Surrogate-model predictions

SiC (space group F-43m), In migration by the vacancy mechanism, 3C, on C's site, paired with a vacancy of C, charge +1 / ML-predicted DFT (r2SCAN) / migration barrier: 7.05 eV
HfO2 (space group Pca21), As migration by the vacancy mechanism, polar orthorhombic, on O's site, paired with a vacancy of O, charge -1 / ML-estimated hybrid DFT (HSE06) / migration barrier: 3.12 eV